Neural-network predictions for known or invented materials.

LiZr2O2N (space group P-3m1) was studied in ML-DFT (r2SCAN), where its formation energy equals -2.52 eV per atom.

H_i in MoFe2P12 (space group Pbcn) was studied in ML-DD-RSH-CAM (remark: further charges may be stable), where its transition level above valence band (+1/0) equals 0.47 eV.

Within ML-DFT (r2SCAN), the BeHfN2(1 1 0) surface (space group Pna2_1) is found to have an ionization energy of 4.68 eV.

the Sr2CaMoO6(1 1 0) surface (space group I4/m) (from the bulk band edges) was studied in ML-DFT (r2SCAN), where its ionization energy equals 5.10 eV.

Within ML-DFT (r2SCAN), MnCS2 (space group R-3m) is found to have an estimated band gap of 0.83 eV.

the TiMoWO8(0 1 2) surface (space group P2) was studied in ML-DFT (r2SCAN), where its ionization energy equals 8.21 eV.

Na3Tl4 (space group R-3m) was studied in ML-DFT (r2SCAN), where its formation energy equals -0.14 eV per atom.

Ca3Al2P4 (space group C2/c) was studied in ML-DFT (r2SCAN), where its electronic permittivity by r2SCAN equals 7.59.